## Pa2CO7 (Pmn2_1, #31)
ML-r²SCAN results
static εr: 16.6

## BePO2N (Cc, #9)
ML-r²SCAN0 results
static εr: 5.77

## niobium pentafluoride (C2/c, #15)
ML-r²SCAN+U+rVV10 and HSE06 results
static εr: 6.45

## tricalcium arsenate (P-1, #2)
ML-r²SCAN and HSE06 results
static εr: 11.1

## Si(OH)2·H2O (P1, #1)
ML-r²SCAN results
static εr: 4.42

## Cr(IO3)2 (P21)
ML-r²SCAN and HSE06 results
static εr: 9.2

## NbPO4 (C2, #5)
ML-PBEsol+U results
static εr: 11.4

## Cs7Mg7TiCo7Ge2F50 (P21/m)
ML-r²SCAN+U and HSE06 results
static εr: 8.0